Machine-learning estimates, not calculations

- TiO2, Fe atom at an interstitial site [+1], anatase: ML-HSE06 hopping barrier for long-range diffusion 0.78 eV
- rock-salt MgO, Ge on interstitial sites in charge state +4: ML-HSE06 activation energy for migration 2.11 eV